Neural-network predictions for possibly hypothetical materials (not simulated directly)

crystal; functional; remark; result
Ta–Bi–Ti–Hf–O glass (18.7 at.% Ta, 5.3 at.% Bi, 4.4 at.% Ti, 2.8 at.% Hf and 68.9 at.% O); ML-r2SCAN+rVV10; a learned potential made the glass; E-modulus 90 GPa
largely disordered Re3Y on amorphous ZrO2 with 4.5 O/nm² between them; ML-r²SCAN; "a learned potential made the glass; this method failed a lab check"; metal gate effective work function 3.7 eV